Yb2S3 [Pbcn], Yb migration by the vacancy mechanism, charge: 3, path: the easiest / ML-r2SCAN on a learned potential's paths / Em 1.20 eV
mullite-type Bi2Al4O9, Pb on the Bi site / ML-hybrid DFT (HSE06) (remark: further charges may be stable) / (+/0) donor level above the valence band 0.70 eV
CaMg7Cu5 [Imm2] / ML-DFT (r2SCAN) / plasma frequency 5.09 eV
Ge2IrAuSe6 [P2/c] / ML-r2SCAN+rVV10 / effective hole mass 0.90 m_0
amorphous Hf51In49 oxide / ML-DFT (r2SCAN) (remark: a learned potential made the glass) / static relative permittivity 18.0
Sc2AsSe [C2/m], Sc and As on each other's sites, charge: 0 / ML-DFT (r2SCAN) / total energy change on exchanging the positions of two nearby atoms 7.02 eV
PbHg2O4 [C2/m] / ML-PBEsol+U / high-frequency dielectric constant 7.54
ordered Hf0.25Zr0.75ScIn6 [P6/mmm] / ML-hybrid DFT (HSE06) / estimated band gap 0.00 eV